Estimated by a model fitted to DFT

{"formula": "m-HfO2", "case": "nearest-neighbour configuration of an extra Co atom between lattice sites and one Be atom in place of a host Hf atom", "xc": "ML-estimated HSE06", "binding energy (positive if they attract) (Be_Hf(-2) + Co_i(+2) → Be_Hf–Co_i(0)) [eV]": 2.44}
{"formula": "silicon", "case": "interstitial sodium beside interstitial iron", "xc": "ML-predicted HSE06", "binding energy of the complex formed via Fe_i(0) + Na_i(+1) → Fe_i–Na_i(+1) [eV]": 0.15}
{"formula": "beta-Ga2O3", "sg": "C2/m", "case": "extra, interstitial Be atom next to a N atom at an interstitial site", "xc": "surrogate HSE06", "complex binding energy for total charge +1 [eV]": 2.05}
{"formula": "theta-Al2O3", "sg": "C2/m", "case": "I on O's site next to Nb on Al's site", "xc": "estimated HSE06", "binding energy with the Fermi level at the valence band's top [eV]": -1.22}
{"formula": "crystalline InGaZnO4, with Ga and Zn ordered in rows", "case": "hafnium in place of one gallium atom next to sulfur substituting for oxygen", "xc": "ML-estimated HSE06", "equilibrium binding energy at mid-gap [eV]": -0.2}
{"formula": "diamond-cubic Ge", "case": "P on Ge's site next to Zn on Ge's site", "xc": "surrogate HSE06", "binding energy with pair and constituents neutral [eV]": 1.65}
{"formula": "w-AlN", "case": "complex of Ni occupying one Al site and the S-on-N substitution at nearest-neighbour separation", "xc": "ML-predicted HSE06", "neutral binding energy [eV]": 4.98}
{"formula": "wurtzite GaN", "case": "complex of C in place of one Ga atom and Hf at a Ga site", "xc": "ML-estimated HSE06", "defect-pair binding energy for C_Ga(+1) + Hf_Ga(+1) + 2 e⁻ → C_Ga–Hf_Ga(0) [eV]": 0.73}
{"formula": "4H-SiC", "sg": "P63mc", "case": "nearest-neighbour configuration of a single N interstitial and Ga occupying one Si site", "xc": "ML-estimated HSE06", "stabilization energy of the pair in Ga_Si(-1) + N_i(+1) → Ga_Si–N_i(0) [eV]": 0.85}
{"formula": "fluorite CaF2", "case": "first-neighbour pair formed by the Ga-on-F substitution and the Ge-on-Ca substitution", "xc": "ML-estimated HSE06", "energy released by the reaction Ga_F(-1) + Ge_Ca(-2) → Ga_F–Ge_Ca(-3) [eV]": 1.3}
{"formula": "zinc-blende GaAs", "sg": "F-43m", "case": "nearest-neighbor pair of an extra, interstitial chlorine atom and zirconium replacing a gallium atom", "xc": "estimated HSE06", "complex binding energy for total charge 0 [eV]": 0.66}
{"formula": "monoclinic ZrO2", "case": "complex of an Al_Zr substitution and Sn in place of one Zr atom", "xc": "estimated HSE06", "pair binding energy at total charge -1 [eV]": 0.16}
{"formula": "sinoite (Si2N2O)", "case": "substitutional I on the O site next to N occupying one O site", "xc": "ML-predicted HSE06", "E_B (neutral) [eV]": 3.82}
{"formula": "bulk 2H-MoS2", "case": "Mg on Mo's site next to a vacancy of Mo", "xc": "surrogate HSE06", "association energy for Mg_Mo(0) + v_Mo(0) → Mg_Mo–v_Mo(0) [eV]": 2.06}
{"formula": "HfZrO4", "sg": "Pc", "case": "Sb on Hf's site next to Y on Zr's site, an ordered alloy", "xc": "ML-HSE06", "binding energy (positive if they attract) (between neutral defects) [eV]": 3.89}
{"formula": "wurtzite ZnO", "case": "nearest-neighbor pair of rhenium replacing a zinc atom and phosphorus on the oxygen site", "xc": "ML-predicted HSE06", "energy gain upon P_O(0) + Re_Zn(+3) → P_O–Re_Zn(+3) [eV]": 0.92}